# Approximate values from a learned model for materials that may not exist (not calculations)

compound	symmetry	theory	plasma frequency [eV]
trigonal Sr$_2$Cu$_2$Sn$_3$	P321	ML-r2SCAN	3.00
Ag3Au3In	R3	ML-r2SCAN	6.89